Predictions of a model fitted to DFT for known or invented materials:

[ML-r2SCAN+rVV10] amorphous Ta52La28Mg11Hf9 oxide (remark: a learned potential made the glass): ΔEf = -3.33 eV per atom
[ML-r2SCAN+rVV10] non-crystalline Si7Sb26Se67 (at.%) (remark: a learned potential made the glass): ΔEf = -0.19 eV per atom
[ML-r2SCAN+rVV10] non-crystalline Zr0.61Sc0.27Hf0.12O1.03N0.56 (remark: a learned potential made the glass): ΔEf = -2.97 eV per atom
[ML-r2SCAN+rVV10] non-crystalline TiO2–ZrO2–Al2O3 (73.1 mol% TiO2, 19.4 mol% ZrO2, 7.5 mol% Al2O3) (remark: a learned potential made the glass): ΔEf = -3.36 eV per atom
[ML-r2SCAN+rVV10] non-crystalline B59H18N16Si7 (1.729 g/cc) (remark: a learned potential made the glass): ΔEf = -0.18 eV per atom
[ML-r2SCAN+rVV10] amorphous B44Y38Mg10Ti8 oxide (remark: a learned potential made the glass): ΔEf = -3.22 eV per atom
[ML-r2SCAN+rVV10] amorphous Al60Zr40 oxynitride with 44% N (remark: a learned potential made the glass): ΔEf = -2.49 eV per atom
[ML-r2SCAN+rVV10] non-crystalline Ga13Sb8Te79 (at.%) (remark: a learned potential made the glass): ΔEf = -0.04 eV per atom
[ML-DFT (r2SCAN)] amorphous Fe75Co25 (remark: a learned potential made the glass): ΔEf = 0.07 eV per atom
[ML-r2SCAN+rVV10] amorphous Hf40Lu30Ti18Ta12 oxide (remark: a learned potential made the glass): ΔEf = -3.60 eV per atom
[ML-r2SCAN+rVV10] amorphous Si50N23H14O13 at 2.303 g/cm³ (remark: a learned potential made the glass): ΔEf = -0.85 eV per atom
[ML-r2SCAN+rVV10] non-crystalline Ge44As18Te38 (at.%) (remark: a learned potential made the glass): ΔEf = 0.08 eV per atom
[ML-r2SCAN+rVV10] non-crystalline La2O3–SiO2–BaO–ZrO2 (47.1 mol% La2O3, 30.9 mol% SiO2, 14.7 mol% BaO, 7.4 mol% ZrO2) (remark: a learned potential made the glass): ΔEf = -3.56 eV per atom
[ML-r2SCAN+rVV10] amorphous Sb5Si59Se36 (remark: a learned potential made the glass): ΔEf = -0.09 eV per atom
[ML-r2SCAN+rVV10] non-crystalline ZrO2–Bi2O3–TiO2 (69.7 mol% ZrO2, 12.4 mol% Bi2O3, 18 mol% TiO2) (remark: a learned potential made the glass): ΔEf = -3.17 eV per atom
[ML-DFT (r2SCAN)] a-Mg62Zr38 (at.%) (remark: a learned potential made the glass): ΔEf = 0.13 eV per atom
[ML-DFT (r2SCAN)] a-Ni72Co25Ta3 (at.%) (remark: a learned potential made the glass): ΔEf = 0.08 eV per atom
[ML-r2SCAN+rVV10] non-crystalline Ge27As43S30 (at.%) (remark: a learned potential made the glass): ΔEf = -0.04 eV per atom
[ML-r2SCAN+rVV10] amorphous Si58B30Ba8Co4 oxide (remark: a learned potential made the glass): ΔEf = -2.87 eV per atom
[ML-r2SCAN+rVV10] non-crystalline SiO2–SrO–GeO2 (44 mol% SiO2, 36 mol% SrO, 20 mol% GeO2) (remark: a learned potential made the glass): ΔEf = -2.87 eV per atom
[ML-r2SCAN+rVV10] non-crystalline Si0.93B0.07O0.21N1.17 (remark: a learned potential made the glass): ΔEf = -1.28 eV per atom
[ML-r2SCAN+rVV10] non-crystalline ZrO2–SrO (56 mol% ZrO2, 44 mol% SrO) (remark: a learned potential made the glass): ΔEf = -3.50 eV per atom
[ML-r2SCAN+rVV10] amorphous Hf64Al36 oxynitride with 17% N (remark: a learned potential made the glass): ΔEf = -3.19 eV per atom
[ML-DFT (r2SCAN)] a-Ta56Cu44 (at.%) (remark: a learned potential made the glass): ΔEf = 0.19 eV per atom
[ML-r2SCAN+rVV10] non-crystalline HfO2–Y2O3 (81.7 mol% HfO2, 18.3 mol% Y2O3) (remark: a learned potential made the glass): ΔEf = -3.77 eV per atom
[ML-DFT (r2SCAN)] amorphous Y34N44Nb16B6 (remark: a learned potential made the glass): ΔEf = -1.41 eV per atom
[ML-DFT (r2SCAN)] non-crystalline Mo68Si7B5N20 (at.%) (remark: a learned potential made the glass): ΔEf = -0.06 eV per atom
[ML-r2SCAN+rVV10] non-crystalline HfO2–Ta2O5–GeO2–B2O3 (86.2 mol% HfO2, 3.7 mol% Ta2O5, 7.4 mol% GeO2, 2.7 mol% B2O3) (remark: a learned potential made the glass): ΔEf = -3.49 eV per atom
[ML-DFT (r2SCAN)] non-crystalline Co44Ta44Zr9O3 (at.%) (remark: a learned potential made the glass): ΔEf = -0.08 eV per atom
[ML-DFT (r2SCAN)] a-Fe77Ni10B9C4 (at.%) (remark: a learned potential made the glass): ΔEf = 0.10 eV per atom
[ML-r2SCAN+rVV10] non-crystalline Si78C22 (2.130 g/cc) (remark: a learned potential made the glass): ΔEf = 0.37 eV per atom
[ML-r2SCAN+rVV10] amorphous C66Ge34 oxide (remark: a learned potential made the glass): ΔEf = -1.96 eV per atom